Estimates from a network trained on simulations for known or invented materials.

| Crystal | Space group | Theory | Formation energy per atom [eV per atom] |
|---|---|---|---|
| Mg5Sr3Al | P63/mcm | ML-r²SCAN | -0.05 |
| SrWCu2Bi3 | P-4m2 | ML-r²SCAN | -0.01 |
| molybdenum ruthenium boride Mo4RuB4 | P-31m | ML-r²SCAN | -0.38 |
| PaRu3 | P63/mmc | ML-r²SCAN | -0.28 |
| CsTa6Sn4C3Se2 | P-31m | ML-r²SCAN | -0.55 |
| GdPSe3S | P-1 | ML-r²SCAN+rVV10 | -1.02 |
| potassium silver zirconium telluride K2Ag2ZrTe4 | C2/m | ML-HSE06 | -0.88 |
| magnesium zinc oxide Mg3Zn2O5 | P3m1 | ML-r²SCAN+U | -2.42 |